This document contains no calculations or measurements, only machine-learned estimates of what each named method would give. Some random noise has been added.

Within the estimated r2SCAN+rVV10 approximation, the relaxed separation energy per unit area for Rh(111) on Si-terminated La2SiO5(010) with F at 0.70 monolayer coverage trapped beneath the film (remark: this method failed a lab check: a work of adhesion's change between two substrates) takes the value 1.3 J m-2.
For Y2O3(110) coated with Cr(110), with 7.6 B atoms per square nanometre at the boundary (remark: this method failed a lab check: a work of adhesion's change between two substrates), the relaxed separation work expected from estimated r2SCAN+rVV10 is 1.62 J m-2.
The impurity-modified work of separation obtained with estimated r2SCAN+rVV10 for the interface between Co(0001) and ScPO4(100) containing 0.57 ML of F (remark: this method failed a lab check: a work of adhesion's change between two substrates) is 0.5 J m-2.
Density functional theory with estimated r2SCAN+rVV10 puts the interfacial work of separation (both surfaces relaxed, impurity retained by the one that binds it more strongly) for the Sn(100)/corundum-type Al2O3(0001) interface with 7.7 atoms of H per square nanometre (remark: this method failed a lab check: a work of adhesion's change between two substrates) at 0.4 J m-2.
The entry for Sb(0001) in contact with W2B(101) across an interface containing 6.9 atoms/nm² of N (remark: this method has passed no lab check, and failed one on pairs that react) records the estimated r2SCAN+rVV10 interfacial work of separation as 0.3 J m-2.
System: the Bi(0001)/Pd2Si(0001) interface with 13.8 O atoms per square nanometre (remark: not checked against measurements); functional: estimated DFT (r2SCAN); relaxed work of separation (cost per unit area of detaching the film, with the impurity on the more favourable face): about 0.9 J m-2.
The value we adopt for the estimated r2SCAN+rVV10 relaxed separation energy per unit area of a film of Au(001) on TaC(001) with F at a coverage of 1.11 ML at the interface (remark: this method has passed no lab check, and failed one on pairs that react) is about 0.6 J m-2.
